Surrogate-model predictions

When Pm-3m SrTiO3(100)/Pnma ThSe2(100) is calculated with ML-r²SCAN+rVV10, the interfacial work of separation is 0.43 J/m^2.